Y₆Be₂Po₄O₁₉ (C2/c) by ML-r2SCAN -> G-modulus 63 GPa